At the ML-DFT (r2SCAN) level, orthorhombic H5Ni2Zr2 (Amm2) shows a S-wave velocity VS of 3.22 km/s.
At the ML-DFT (r2SCAN) level, rhombohedral Mo2O7Tl2 (R3m) shows a magnetic energy difference ΔE = E_other − EFM (lowest-energy other order) of -4 meV per magnetic atom.